Values estimated by a neural network for materials that may not exist.

| formula | space group | theory | bulk modulus B [GPa] |
|---|---|---|---|
| Au3Al3Zr2Mg9Hf | P-3m1 | ML-DFT (r2SCAN) | 79 |
| Ga5Ca16Si14Ge2 | I41/amd | ML-DFT (r2SCAN) | 57 |
| Zn3Cr4Ni6B5Ir5Au2 | P4/mmm | ML-DFT (r2SCAN) | 212 |
| In3ZnCa6 | P21/m | ML-DFT (r2SCAN) | 32.0 |